YCoIr₂ [P4/mmm] by ML-r²SCAN -> solar absorptance of an opaque sample 36.0 %
CaYAu₂ [P4/mmm] by ML-r²SCAN -> solar absorptance of an opaque sample 33.1 %
LaZn₂AlSn [P4/nmm] by ML-r²SCAN -> solar absorptance of an opaque sample 41.0 %
Ti₂IrPtPd₂In₂ [P-4m2] by ML-r²SCAN -> solar absorptance of an opaque sample 46.9 %
Ba₁₂Mg₂InSi [Cmme] by ML-r²SCAN -> solar absorptance of an opaque sample 46.4 %
MnAg₉Al₃ [C2/m] by ML-r²SCAN -> solar absorptance of an opaque sample 27.4 %
YIn₄Ag₄Pt₃Rh₄ [Pm] by ML-r²SCAN -> solar absorptance of an opaque sample 39.6 %
HfMo₅C₃ [C2/m] by ML-r²SCAN -> solar absorptance of an opaque sample 41.3 %
YLa2Ir [R-3m] by ML-r²SCAN -> solar absorptance of an opaque sample 44.3 %
Sr2Pt3AuP4 [P-4m2] by ML-r²SCAN -> solar absorptance of an opaque sample 45.7 %
Y₂SnSi₂ [P4/mbm] by ML-r²SCAN -> solar absorptance of an opaque sample 40.3 %
Zr₂PN [R-3m] by ML-r²SCAN -> solar absorptance of an opaque sample 41.1 %
Sr4RuIr3 [P4/mmm] by ML-r²SCAN -> solar absorptance of an opaque sample 42.6 %
CoPt₂Sn₃ [P4/m] by ML-r²SCAN -> solar absorptance of an opaque sample 41.5 %
Sr₅Zn₄Pd [P4/mmm] by ML-r²SCAN -> solar absorptance of an opaque sample 32.9 %
In₃Sn₄PdRh [I-43m] by ML-r²SCAN -> solar absorptance of an opaque sample 31.2 %
MgNbAgBO₆ [R-3m] by ML-r²SCAN -> solar absorptance of an opaque sample 77.9 %
Sc₃Os₂Sn [P4/mmm] by ML-r²SCAN -> solar absorptance of an opaque sample 43.8 %
Mg₃Ni₂Si₃ [Cmcm] by ML-r²SCAN -> solar absorptance of an opaque sample 38.8 %
Ba3Ni2Cu4P6 [Immm] by ML-r²SCAN -> solar absorptance of an opaque sample 47.8 %
NbRu₄Si₂ [P4₂/mnm] by ML-r²SCAN -> solar absorptance of an opaque sample 38.0 %
Y₂AuSn [Fm-3m] by ML-r²SCAN -> solar absorptance of an opaque sample 46.6 %
La₆Mg₂N [Fm-3m] by ML-r²SCAN -> solar absorptance of an opaque sample 37.0 %
Pb₃Ta₂SeS₃ [R3m] by ML-r²SCAN -> solar absorptance of an opaque sample 46.0 %
TiMn₂B₂ [I4/mmm] by ML-r²SCAN -> solar absorptance of an opaque sample 42.0 %
Sc₄InAsSe₂ [P2/m] by ML-r²SCAN -> solar absorptance of an opaque sample 54.2 %
Ba₂IrAgN [R3] by ML-r²SCAN -> solar absorptance of an opaque sample 52.3 %
HfGaSi [P-62m] by ML-r²SCAN -> solar absorptance of an opaque sample 42.5 %
La₉Zn₃₆Pd₈O₃ [Immm] by ML-r²SCAN -> solar absorptance of an opaque sample 35.6 %
Sr₅Ca₄Mg₂Al₅S₈ [R3m] by ML-r²SCAN -> solar absorptance of an opaque sample 67.5 %
BaAu₆In₈ [R-3] by ML-r²SCAN -> solar absorptance of an opaque sample 27.6 %
Ti₃CoMn₂ [P4/mmm] by ML-r²SCAN -> solar absorptance of an opaque sample 43.5 %